Surrogate-model predictions

Crystal; Functional; Remark; Work of separation (WoS) [J m⁻²]
Im-3m Ta(110) on Fd-3m ZrMo2(110); ML-r2SCAN+rVV10; -; 4.5
P63/mmc Os(0001) on F-43m InSb(111)A; ML-r2SCAN+rVV10; this method failed a lab check: work of separation; 2.4
P-43m Cu3TaTe4(100) on top of I4/mmm Ba2SnO4(001); ML-r2SCAN+rVV10; -; 0.8
Fd-3m Bi2Ir2O7(100) on top of Fm-3m NbN(100); ML-r2SCAN+rVV10; -; 2.6
Pm-3n V3Sb(110) on top of P21/m TaS3(10-1); ML-r2SCAN+rVV10; -; 3.7
P63/mmc NbSe2(0001) on top of P63/mmc SrCuAs(10-10); ML-r2SCAN+rVV10; this method failed a lab check: work of separation; 0.8
P21/m ZrSe3(101) on top of P-3m1 SrMg2As2(0001); ML-r2SCAN+rVV10; -; 0.5
Pm-3m TaIr3(111) on top of C2/m Sr2Ru3O10(100); ML-r2SCAN+rVV10; -; 2.1
Pm-3n Mo3Si(111) on top of Cmce Ga(001); ML-r2SCAN+rVV10; -; 3.4
P63/mmc Ta4AlC3(0001) on C2/m Ni3Sn4(001); ML-r2SCAN+rVV10; -; 3.5
P41212 Ti5Si4(100) on Pnma BaH2(001); ML-r2SCAN+rVV10; this method failed a lab check: work of separation; 1.4
I4/m Nb5Se4(110) on top of R3m Ga3PO7(11-20); ML-r2SCAN+rVV10; this method failed a lab check: work of separation; 1.7